Estimated by a model fitted to DFT

{"compound": "θ-aluminum oxide", "system": "pair made of a Ca substitutional on Al and a Ti substitutional on Al", "method": "ML-predicted hybrid DFT (HSE06)", "binding energy (positive if they attract) (Fermi level at mid-gap) [eV]": 0.75}
{"compound": "HfZrO4 (HZO)", "space_group": "Pc", "system": "pair made of a Sr substitutional on Hf and interstitial C, compositionally ordered alloy", "method": "ML-estimated hybrid DFT (HSE06)", "binding energy (positive if they attract) (Sr_Hf(-2) + C_i(-2) → Sr_Hf–C_i(-4)) [eV]": -0.14}
{"compound": "ferroelectric orthorhombic hafnia", "system": "pair made of a Lu substitutional on Hf and a Ta substitutional on Hf", "method": "surrogate hybrid DFT (HSE06)", "binding energy (positive if they attract) (Lu_Hf(0) + Ta_Hf(+1) → Lu_Hf–Ta_Hf(+1)) [eV]": 0.11}
{"compound": "Si (silicon)", "system": "pair made of Pd at a substitutional site and interstitial N", "method": "ML-estimated hybrid DFT (HSE06)", "binding energy (positive if they attract) (Fermi level at the valence band's top) [eV]": 0.87}